Estimated by a model fitted to DFT

* Be(10-10) [P6_3/mmc] with a CrO2(101) [P4_2/mnm] overlayer: ML-r2SCAN+rVV10 work of separation 3.08 J/m²
* La(111) on SrMoO4(001) (scheelite structure): ML-r2SCAN+rVV10 (remark: this method failed a lab check: a work of adhesion's change between two substrates) work of separation 1.52 J/m²
* CaZn2As2(10-11) [P-3m1] with a MgB4(101) [Pnma] overlayer: ML-r2SCAN+rVV10 work of separation 1.37 J/m²
* Ta2Se(001) [P4/nmm] with a NiSi(001) [Pnma] overlayer: ML-r2SCAN+rVV10 work of separation 0.92 J/m²
* Pm-3m YPt3(100) on I41/amd Sn(101): ML-r2SCAN+rVV10 work of separation 3.31 J/m²
* ZrO2(100) [P4_2/nmc] with a Cs2P3(100) [Fmmm] overlayer: ML-r2SCAN+rVV10 work of separation 0.58 J/m²
* I41md NbAs(001) on Fm-3m LuN(100): ML-r2SCAN+rVV10 (remark: this method failed a lab check: work of separation) work of separation 4.22 J/m²
* YNiSb(110) [F-43m] with a Ru2B3(10-10) [P6_3/mmc] overlayer: ML-r2SCAN+rVV10 (remark: this method failed a lab check: work of separation) work of separation 2.8 J/m²